Surrogate-model predictions

ML-HSE06 gives beryllium at an interstitial site paired with an oxygen vacancy (Be_i–V_O) in alpha-quartz GeO2 a binding energy for (V_O-Be_i)^0 formed from V_O^0 + Be_i^0 (energy released on pairing) of 0.53 eV. surrogate HSE06 gives Ag on In's site next to B on Ga's site in InGaZnO4 (space group P2/m) (an ordered alloy) (remark: shallow levels aren't counted) a (1-/2-) defect level above the top of the valence band of 1.51 eV. ML-predicted HSE06 predicts that nickel at an interstitial site paired with copper at an interstitial site (Ni_i–Cu_i) in cubic diamond (C) has a binding energy for neutral defects (energy released on pairing) of 1.57 eV. surrogate HSE06 predicts that a zirconium vacancy paired with substitutional magnesium on the zirconium site (VZr–MgZr) in monoclinic ZrO2 has a binding energy for (Mg_Zr-V_Zr)^2- formed from Mg_Zr^2- + V_Zr^0 (energy released on pairing) of 0.6 eV. ML-predicted HSE06 gives substitutional manganese on the gallium site paired with substitutional manganese on the gallium site (MnGa–MnGa) in wurtzite GaN a binding energy for (Mn_Ga-Mn_Ga)^2- formed from Mn_Ga^1- + Mn_Ga^1- (energy released on pairing) of -0.23 eV. ML-HSE06 gives sodium at an interstitial site paired with substitutional gallium on the silicon site (Na_i–Ga_Si) in zinc-blende Si0.5Ge0.5 (chemically ordered alloy) a binding energy for (Ga_Si-Na_i)^0 formed from Ga_Si^1- + Na_i^1+ (energy released on pairing) of 0.44 eV. ML-predicted HSE06 gives a hafnium vacancy paired with substitutional boron on the hafnium site (VHf–BHf) in monoclinic HfO2 (space group P2_1/c, #14) (remark: shallow levels aren't counted) a (3-/5-) defect level above the top of the valence band of 2.39 eV. ML-estimated HSE06 gives palladium hopping between interstitial positions in ZnS (space group F-43m, #216) (zinc-blende, singly positive) a migration barrier of 0.31 eV. ML-predicted HSE06 gives an oxygen vacancy paired with substitutional potassium on the silicon site (VO–KSi) in alpha-quartz SiO2 (space group P3_221, #154) a binding energy for (K_Si-V_O)^3- formed from K_Si^3- + V_O^0 (energy released on pairing) of 1.56 eV. estimated HSE06 gives substitutional chlorine on the oxygen site paired with substitutional carbon on the nitrogen site (ClO–CN) in sinoite (Si2N2O) a binding energy for neutral defects (energy released on pairing) of 3.42 eV. ML-estimated HSE06 gives B on Sn's site next to Se on O's site in rutile SnO2 (space group P42/mnm) a binding energy for neutral defects (energy released on pairing) of 1.99 eV. surrogate HSE06 gives substitutional silicon on the aluminum site paired with substitutional selenium on the oxygen site (SiAl–SeO) in rhombohedral AlLaO3 (space group R-3c, #167) a binding energy for (Se_O-Si_Al)^5+ formed from Se_O^4+ + Si_Al^1+ (energy released on pairing) of -0.51 eV. surrogate HSE06 gives nitrogen at an interstitial site paired with an oxygen substitutional (N_i–O_Ge) in diamond-cubic Ge a binding energy for (O_Ge-N_i)^1+ formed from O_Ge^1+ + N_i^0 (energy released on pairing) of 2 eV. ML-HSE06 predicts that vacancy-assisted diffusion of substitutional chlorine on phosphorus sites in InP (space group F-43m, #216) (zinc-blende, singly negative) has a migration barrier of 2.29 eV. ML-estimated HSE06 gives N on O's site next to Zr on Be's site in wurtzite BeO (space group P63mc) a binding energy for (N_O-Zr_Be)^0 formed from N_O^1- + Zr_Be^1+ (energy released on pairing) of 1.45 eV. ML-estimated HSE06 gives interstitial K next to interstitial Li in zinc-blende ZnSe (space group F-43m) a binding energy for (K_i-Li_i)^2+ formed from K_i^1+ + Li_i^1+ (energy released on pairing) of -0.3 eV. ML-predicted HSE06 predicts that substitutional lutetium on the molybdenum site paired with substitutional fluorine on the sulfur site (LuMo–FS) in molybdenite (MoS2) (space group P6_3/mmc, #194) has a binding energy for (F_S-Lu_Mo)^1- formed from F_S^0 + Lu_Mo^1- (energy released on pairing) of 0.89 eV. surrogate HSE06 gives vanadium at an interstitial site paired with substitutional copper on the scandium site in cubic Sc2O3 (space group Ia-3, #206) (remark: shallow levels aren't counted) a (2+/1+) defect level above the top of the valence band of 1.92 eV. ML-estimated HSE06 predicts that substitutional beryllium on the silicon site paired with substitutional boron on the carbon site (BeSi–BC) in β-SiC has a binding energy for (B_C-Be_Si)^3+ formed from B_C^1+ + Be_Si^0 + 2 h⁺ (energy released on pairing) of 2.69 eV. ML-predicted HSE06 predicts that Si on Al's site next to Sr on Al's site in alpha-Al2O3 (space group R-3c) has a binding energy for (Si_Al-Sr_Al)^2- formed from Si_Al^1- + Sr_Al^1- (energy released on pairing) of 0.08 eV. ML-estimated HSE06 gives iron at an interstitial site paired with substitutional gallium on the oxygen site (Fe_i–Ga_O) in ordered Hf0.5Zr0.5O2 (space group Pc, #7) (chemically ordered alloy) a binding energy for (Ga_O-Fe_i)^0 formed from Ga_O^1- + Fe_i^1+ (energy released on pairing) of 1.12 eV. estimated HSE06 predicts that nitrogen at an interstitial site paired with nitrogen at an interstitial site (N_i–N_i) in ZrSiO4 (space group I4_1/amd, #141) (remark: shallow levels aren't counted) has a (0/2-) defect level above the top of the valence band of 3.97 eV. surrogate HSE06 predicts that nickel at an interstitial site paired with substitutional fluorine on the oxygen site (Ni_i–F_O) in cubic In2O3 (remark: shallow levels aren't counted) has a (3+/2+) defect level above the top of the valence band of 1.66 eV. estimated r2SCAN predicts that yttrium hopping between interstitial positions in GaAs (space group F-43m, #216) (zinc-blende, triply positive) has a migration barrier of 1.55 eV.